ML-r2SCAN gives the Au3In–c-BN(001) interface an interfacial energy per unit area (γ_int) of 4.8 J/m^2.

ML-r2SCAN predicts that CaAu5 on Ge(001) has an interfacial energy per unit area (γ_int) of 0.2 J/m^2.

ML-r2SCAN gives the Eu–O-terminated diamond(001) interface an interfacial energy per unit area (γ_int) of -5.3 J/m^2.

ML-r2SCAN gives the YNi–AlGaSb2(110) interface an interfacial energy per unit area (γ_int) of -0.7 J/m^2.

ML-r2SCAN predicts that the MgEr–AlN(000-1) interface has an interfacial energy per unit area (γ_int) of 1.0 J/m^2.

ML-r2SCAN gives the Pd2Si–diamond(111) interface an interfacial energy per unit area (γ_int) of 4.0 J/m^2.

ML-r2SCAN predicts that the La5Si3–AlN(0001) interface has an interfacial energy per unit area (γ_int) of 1.5 J/m^2.

ML-r2SCAN predicts that FeAl on Si(111) has an interfacial energy per unit area (γ_int) of 0.5 J/m^2.

ML-r2SCAN gives the ScNiGa2–GaAs(001) interface an interfacial energy per unit area (γ_int) of 0.5 J/m^2.

ML-r2SCAN gives SrSi on GaN(0001) an interfacial energy per unit area (γ_int) of 1.0 J/m^2.

ML-r2SCAN gives the EuSi2–β-Ga2O3(001) interface an interfacial energy per unit area (γ_int) of -1.8 J/m^2.

ML-r2SCAN predicts that Fe3Si on SiGe(001) has an interfacial energy per unit area (γ_int) of 2.2 J/m^2.

ML-r2SCAN predicts that the Mo3Si–4H-SiC(0001) interface has an interfacial energy per unit area (γ_int) of 2.2 J/m^2.

ML-r2SCAN predicts that the ZrNi–Ga2AsSb(001) interface has an interfacial energy per unit area (γ_int) of -0.1 J/m^2.

ML-r2SCAN predicts that W on Ge(111) has an interfacial energy per unit area (γ_int) of 1.8 J/m^2.

ML-r2SCAN predicts that the WSi2–ZnS(110) interface has an interfacial energy per unit area (γ_int) of 2.0 J/m^2.

ML-r2SCAN predicts that the Au3Cu–β-Ga2O3(001) interface has an interfacial energy per unit area (γ_int) of 1.6 J/m^2.

ML-r2SCAN gives the TaSn2–AlGaAs2(110) interface an interfacial energy per unit area (γ_int) of 1.0 J/m^2.

ML-r2SCAN predicts that the TaB2–GaN(10-10) interface has an interfacial energy per unit area (γ_int) of 1.5 J/m^2.

ML-r2SCAN predicts that ScCu on Si(001), with segregated O has an interfacial energy per unit area (γ_int) of -1.4 J/m^2.

ML-r2SCAN gives the Nb3Ir–ZnO(10-10) interface an interfacial energy per unit area (γ_int) of 0.6 J/m^2.

ML-r2SCAN gives the ZrIr2–AlN(0001) interface an interfacial energy per unit area (γ_int) of 2.0 J/m^2.

ML-r2SCAN gives V3Rh on Si(111), with segregated B an interfacial energy per unit area (γ_int) of 0.2 J/m^2.

ML-r2SCAN gives the ScSi–diamond(111) interface an interfacial energy per unit area (γ_int) of 2.8 J/m^2.